Surrogate-model predictions

According to estimated r²SCAN+rVV10, R-3c LaCuO3(01-12) on P-3m1 AgScSe2(10-14) (remark: this method failed a lab check: work of separation) has a work of separation of 1.92 J/m2.
At the estimated r²SCAN+rVV10 level, Pmmn Cu₃Sn(100) with a Fm3̄m LaMg₃(111) overlayer shows a work of separation of 2.14 J/m2.